Estimates, from a fitted model

# ML-estimated formation enthalpy [eV/atom]; ML-estimated atomic volume [Å³]; ML-estimated Debye temperature [K]; ML-estimated bulk modulus [gigapascals]; ML-estimated maximum zone-centre phonon frequency [cm⁻¹]
SO (sulfur monoxide): -0.85 19.49 205 9.1 947
KAs3: -0.25 30.4 175 14.2 316
RbKH2: -0.27 24.8 237 13.1 680
Be13Pr: -0.15 9.96 890 111 873
EuBr2: -2.38 31.8 162 28.8 146
Ca2SO5: -2.72 13.16 448 67 1210
Sm2Ta2H2SO12: -2.71 11.87 377 95 2092
Pd16Se7 (I-43m): -0.23 16.41 213 131 256
CdMg2H6: -0.08 10.18 424 40.1 1649
CaOF: -3.29 12.80 519 94 755
Y7Au10: -0.87 21.7 194 102 171
MgSeO4: -1.67 12.03 482 62 976
NaSi3Mo3RhO14: -2.36 12.54 478 95 1096
DyLi3Cl6: -2.31 21.5 263 27.1 319
Ni2Hf3: -0.41 17.50 230 135 240
NiPrSbO: -1.80 18.75 246 88 414
PtMgNd2O6: -2.79 12.14 416 167 672
ErNaCs2Br6: -2.17 35.7 146 17.0 196
Nb3La5S15: -1.82 22.1 292 66 408
TiAs2 (titanium diarsenide) (Cmmm): -0.70 16.81 445 124 308
Sr(BrO3)2: -0.82 16.37 257 31.9 827
Pb7Ir5: 0.02 21.7 161 108 170
YbSi2 (ytterbium disilicide): -0.55 18.34 355 84 402
AsRh2 (Fd-3m): -0.46 14.80 341 198 278